Q: What does ML-r²SCAN with HSE06 band edges give for substitutional silicon on the gallium site (Si_Ga) in Ga(IO3)3 (gallium iodate) (P63) (remark: further charges may be stable)?
A: The acceptor ionization energy (0/−) is 3.49 eV.

Q: What does ML-DFT-HSE06 give for substitutional nitrogen on the oxygen site (N_O) in Bi2O2(O2) (C2/m) (remark: further charges may be stable)?
A: The acceptor ionization energy (0/−) is 1.42 eV.

Q: What does ML-r²SCAN+rVV10 with HSE06 band edges give for substitutional lithium on the cadmium site (Li_Cd) in Ag2CdSiTe2Se2 (C2) (remark: further charges may be stable)?
A: The acceptor ionization energy (0/−) is 0.06 eV.

Task: estimate the ML-r²SCAN with HSE06 band edges result for N on O's site in Ba3ZnPtO6 (R-3c) (remark: further charges may be stable).
Answer: acceptor ionization energy (0/−) 1.90 eV